Machine-learning estimates for known or invented materials

ML-HSE06 gives Ni on Te's site in Nb2SiTe4 (P21/c) (remark: further charges may be stable) a charge-state transition level (0/-1) referenced to the VBM of 0.2 eV.
ML-HSE06 + spin-orbit coupling predicts that Zn0.375Cd0.625S/ZnS0.5Te0.5 on Ge(001) (remark: this method failed a lab check) has an electron barrier from Zn$_{0.375}$Cd$_{0.625}$S into ZnS$_{0.5}$Te$_{0.5}$ of 0.9 eV.
an ML model of the study of a defect (r2SCAN+rVV10, against HSE06's band edges) gives interstitial Ag in SiC (P63mc) (remark: further charges may be stable) a defect formation energy at mid-gap under the most favorable growth conditions of 8.6 eV.
ML-r2SCAN+D4 gives Ga$_{2}$Ag$_{2}$Sn$_{2}$Pt$_{2}$Se$_{13}$ (Cm) an E$_{form}$ of -0.4 eV per atom.
ML-r2SCAN gives VNi$_{5}$Ge$_{3}$ (P6$_{3}$/mcm) an E$_{form}$ of -0.2 eV per atom.
ML-r2SCAN gives La$_{2}$RhZn$_{6}$ (P$\bar{3}$m1) a ρ(300 K) of 66 μΩ·cm.
ML-r2SCAN+rVV10 predicts that LiPbLaSe3 (Pnma) has an E$_{form}$ of -1.5 eV per atom.
ML-r2SCAN predicts that Heusler Pd$_{2}$MnSn has a modulus of rigidity (G) of 32 GPa.
ML-r2SCAN predicts that Zr$_{6}$Al$_{3}$Fe$_{4}$Si$_{3}$ (Cmcm) has an E$_{form}$ of -0.6 eV per atom.
ML-r2SCAN+rVV10 gives BaHgMgAs2 (Cmc21) (at 300 K) a lattice contribution to thermal conductivity in the isotopically pure limit of 1.2 W/m-K.
ML-r2SCAN gives a (001)-oriented surface of CsYHgS$_{3}$ (Cmcm) an ionization energy of 4.7 eV.
ML-HSE06 gives interstitial H in orthorhombic Al$_{2}$Mo$_{3}$O$_{12}$ (remark: further charges may be stable) a charge-state transition level (+1/0) referenced to the VBM of 3.8 eV.
ML-r2SCAN gives Tm$_{2}$GaSi$_{2}$ (P4/mbm) a modulus of rigidity (G) of 56 GPa.
ML-r2SCAN+U gives a neutral Ba vacancy in BaHo2O4 (Pmmn) (Ba-rich) a ΔE$_{f}$ of 8.2 eV.
an ML model of the study of a defect (r2SCAN, against HSE06's band edges) gives interstitial Na in Ca$_{3}$Ga$_{4}$O$_{9}$ (Cmm2) (remark: further charges may be stable) a defect formation energy at mid-gap under the most favorable growth conditions of -0.5 eV.
ML-r2SCAN gives MnLu2O4 (Fd-3m) an electron effective mass m* of 0.4 m_e.
ML-HSE06 predicts that the (100) surface of La4Si2Pd4S15 (Pm) (from the bulk band edges) has an ionization energy of 6.0 eV.
ML-r2SCAN with hybrid band edges predicts that a film of a-B$_{0.6}$Ga$_{0.4}$O$_{1.5}$ on 4H-SiC (remark: a learned potential made the glass; this method failed a lab check) has a conduction band offset (CBO, B$_{0.6}$Ga$_{0.4}$O$_{1.5}$ relative to 4H-SiC) of 1.0 eV.
ML-r2SCAN with HSE06 band edges gives an O self-interstitial in KCa$_{2}$Si$_{3}$O$_{8}$(OH) (P$\bar{1}$) (under the most favorable growth conditions for the defect) (remark: further charges may be stable) a ΔH$_{f}$ (E$_{F}$ = E$_{VBM}$ + E$_{g}$/2) of 2.2 eV.
ML-r2SCAN gives Ba6Ga5Fe3Co2 (P-42m) an E$_{form}$ of -0.1 eV per atom.
an ML model of a learned potential predicts that a-(SiO$_{2}$)$_{0.758}$(Sc$_{2}$O$_{3}$)$_{0.242}$ has a density ρ of 2.7 g cm⁻³.
ML-r2SCAN predicts that CrFe$_{4}$P$_{2}$ (P4$_{2}$/mnm) has a plasma frequency of 2.8 eV.
ML-r2SCAN gives paired Co-on-Fe and Fe-on-Co antisites in CoFe$_{3}$Zn$_{8}$ (Pm$\bar{3}$m) (charge: 0) a defect formation energy E$_{form}$ of a closely spaced antisite pair of -0.1 eV.
ML-r2SCAN predicts that Ti$_{3}$Fe$_{2}$Ru (P4/mmm) has a plasma frequency of 3.6 eV.
ML-r2SCAN gives a (100)-oriented surface of CaCdTe$_{4}$ (Pmma) a work function Φ of 4.9 eV.
ML-r2SCAN gives a (001)-oriented surface of YCu$_{4}$P$_{3}$ (P4/nmm) an E$_{surf}$ of 0.8 J m⁻².
ML-r2SCAN+rVV10 with HSE06 band edges predicts that tetragonal CuMnAs(001) deposited on cubic BeSe(100) (remark: this method failed a lab check) has an n-SBH of 1.8 eV.
ML-r2SCAN gives an isolated As solute atom in Al (P6$_{3}$/mmc) a heat of solution with respect to the pure elemental solute of 0.7 eV.
ML-r2SCAN with HSE06 band edges gives Mo3Os on ZnO(0001) (remark: this method failed a lab check) an n-SBH of -0.3 eV.
ML-DD-r2SCANH with spin-orbit coupling predicts that CuScOFe (P2$_{1}$/c) has a predicted energy gap of 0.5 eV.
ML-r2SCAN predicts that SrZrTeO$_{6}$ (P$\bar{3}$1c) has a clamped-ion permittivity ε$_{∞}$ computed with the r2SCAN functional of 3.4.
ML-r2SCAN+rVV10 gives Al$_{13}$In$_{13}$As$_{11}$P$_{15}$ (Cm) a predicted energy gap of 1.6 eV.